According to ML-r2SCAN+rVV10, CdF<sub>2</sub>(110) with a CaPtO<sub>3</sub>(110) overlayer (remark: this method failed a lab check) has a separation work of 1.71 J m-2. At the ML-r2SCAN+rVV10 level, AlTi<sub>4</sub>N<sub>3</sub>(0001) with a Ni(100) overlayer (remark: this method failed a lab check) shows a separation work of 5.75 J m-2. At the ML-r2SCAN+rVV10 level, F-43m TiPtSn(110) on P3121 BaZnO2(01-12) (remark: this method failed a lab check) shows a separation work of 2.24 J m-2. According to ML-r2SCAN+rVV10, BeSiN<sub>2</sub>(010) with a LuRh<sub>2</sub>(111) overlayer (remark: this method failed a lab check) has a separation work of 2.93 J m-2.